Task: estimate the ML-DFT (r2SCAN) result for RbK2Y3Pt12 [P-3m1].
Answer: 400–700 nm absorption cross section per volume of a sphere in water in the small-particle limit 17 μm²/μm³